* tin oxide SnO2 in P-3m1, fluorine-on-oxygen substitution (FO), in the growth limit that most favours this defect: ML-r2SCAN+rVV10 with HSE06 band edges (remark: further charges may be stable) midgap formation energy -0.83 eV
* amorphous Hf65Sr26Si9 oxynitride with 24% N: ML-r2SCAN+rVV10 (remark: a learned potential made the glass) density 7.58 g/cm³